Machine-learning estimates, not calculations

Crystal & Symmetry & Case & Method & Remark & Result \\
\hline
rhombohedral LaAlO3 & - & Be on La's site next to Sr on La's site & ML-predicted HSE06 & shallow levels aren't counted & energy of the -1/-2 transition above the valence band top 0.88 eV \\
BN & F-43m & Co migration by the interstitial mechanism, zinc-blende, charge +2 & ML-predicted r2SCAN & - & migration barrier 1.68 eV \\
theta-Al2O3 & - & nearest-neighbour configuration of the B-on-Al substitution and an interstitial N atom & ML-estimated HSE06 & - & energy gain upon B_Al(0) + N_i(+2) → B_Al–N_i(+2) 1.38 eV \\
o-HfO2 & Pca21 & Y on Hf's site next to interstitial Ni & estimated HSE06 & - & binding energy (positive if they attract) (Fermi level at mid-gap) 0.35 eV \\
quartz-type GeO2 & - & Te_O with a neighbouring V_O carrying total charge +2 & surrogate HSE06 & - & migration barrier 3.2 eV \\
zinc-blende AlAs & - & Cu on Al's site next to Hf on Al's site & ML-HSE06 & - & energy released by the reaction Cu_Al(-1) + Hf_Al(+1) → Cu_Al–Hf_Al(0) 0.47 eV \\
3C-SiC & - & Ru in interstitial configuration carrying total charge 0 & estimated r2SCAN & - & migration barrier 2.18 eV \\
zinc-blende GaAs & - & F atom at an interstitial site beside Zr at a Ga site & ML-HSE06 & - & neutral-state association energy 1.92 eV \\
wurtzite GaN & P63mc & nearest-neighbor pair of a Li_i interstitial and a Ga atom at an interstitial site & ML-estimated HSE06 & - & binding energy (positive if they attract) (between neutral defects) 0.39 eV \\
low quartz (SiO2) & - & nearest-neighbor pair of a Cu interstitial and a Be_Si substitution & ML-HSE06 & - & binding energy when E_F lies at the conduction band's bottom -0.51 eV \\
ZrSiO4 & I41/amd & Hf migration by the interstitial mechanism, zircon-type, charge +4 & ML-HSE06 & - & rate-limiting migration barrier 1.46 eV \\
monoclinic Ga2O3 & - & Fe_Ga substitutional defect with a single Sc atom replacing Ga as its nearest neighbour & estimated HSE06 & shallow levels aren't counted & energy of the 0/-1 transition above the valence band top 3.74 eV \\
CdTe & F-43m & O_Te–V_Te complex, q = +4, zinc-blende & surrogate r2SCAN & - & migration barrier 1.01 eV \\
zinc-blende ZnSe & - & 0 state of the S_Se–V_Se complex & ML-HSE06 & - & energy barrier for diffusion (excluding formation) 2.33 eV \\
rutile TiO2 & - & Lu on Ti's site next to interstitial Cr & estimated HSE06 & shallow levels aren't counted & ε(+1/0) − E_V 2.35 eV \\
diamond cubic Si & Fd-3m & Pt occupying one Si site and the Cu interstitial side by side & ML-HSE06 & - & binding energy for E_F pinned at mid-gap 0.58 eV \\
bixbyite In2O3 & - & Ge substituting for In with Be substituting for In as its nearest neighbour & ML-estimated HSE06 & - & defect-pair binding energy for Be_In(0) + Ge_In(+1) → Be_In–Ge_In(+1) 0.25 eV \\
InGaZnO4 & P2/m & nearest-neighbor pair of a vacant Ga site and Zr in place of one Zn atom, an ordered alloy & surrogate HSE06 & - & energy released by the reaction Zr_Zn(+2) + v_Ga(-2) → Zr_Zn–v_Ga(0) 1.96 eV \\
rock-salt MgO & - & 1NN complex of one Nb atom in place of a host Mg atom with Sc occupying one Mg site & estimated HSE06 & shallow levels aren't counted & energy of the +4/+3 transition above the valence band top 2.07 eV \\
wurtzite AlN & - & Cl_N substitution next to a Co_i interstitial & estimated HSE06 & - & binding energy (positive if they attract) (Cl_N(0) + Co_i(0) → Cl_N–Co_i(0)) 1 eV \\
Hf0.5Zr0.5O2 in hafnia's polar orthorhombic form, with Hf and Zr in alternate (001) planes & - & B on Hf's site next to Zn on Hf's site & ML-predicted HSE06 & - & binding energy (positive if they attract) (B_Hf(-1) + Zn_Hf(-2) → B_Hf–Zn_Hf(-3)) 0.22 eV \\
zinc-blende ZnTe & - & Se_Te-W_Zn pair & ML-HSE06 & - & defect-pair binding energy for Se_Te(0) + W_Zn(+2) → Se_Te–W_Zn(+2) 0.2 eV \\
monoclinic ZrO2 & P21/c & Al_Zr substitutional defect with In at a site normally held by Zr as its nearest neighbour & ML-HSE06 & shallow levels aren't counted & ε(+1/0) referenced to the valence band edge 0.47 eV \\
fluorite CaF2 & - & N_F-O_F complex & ML-HSE06 & shallow levels aren't counted & -2/-3 charge-state transition energy above the VBM 6.06 eV \\
diamond & - & Ti_i with charge +1 & ML-estimated HSE06 & - & activation energy for migration 2.05 eV \\
bulk 2H-WS2 & - & complex of Se substituting for S and substitutional Si on the W site at nearest-neighbour separation & surrogate HSE06 & - & binding energy (positive if they attract) (between neutral defects) -0.06 eV \\
SiGe, ordered as zinc blende (the real alloy is random) & - & complex of substitutional aluminum on the germanium sublattice and a P_Si substitution & estimated HSE06 & - & charge-conserving binding energy for Al_Ge(-1) + P_Si(+1) → Al_Ge–P_Si(0) 0.68 eV \\
wurtzite ZnO & - & complex of a N_O substitution and a Te_O substitution & ML-estimated HSE06 & shallow levels aren't counted & 0/-1 ionization level above the VBM 1.69 eV \\
Cu2O & - & interstitially diffusing Br in the -1 charge state, cuprite & surrogate r2SCAN & - & migration barrier 0.23 eV \\